Machine-learning estimates, not calculations

Formula, Space group, Case, Method, Remark, Result
rhombohedral LaAlO3, R-3c, complex of Be replacing an Al atom and Sr substituting for La, ML-HSE06, shallow levels aren't counted, transition level for 0/-1 relative to the VBM 0.83 eV
polar orthorhombic HfO2, Pca21, nearest-neighbor pair of substitutional F on the O sublattice and Cd in place of one Hf atom, ML-estimated HSE06, -, binding energy (positive if they attract) (Cd_Hf(0) + F_O(+1) → Cd_Hf–F_O(+1)) 0.5 eV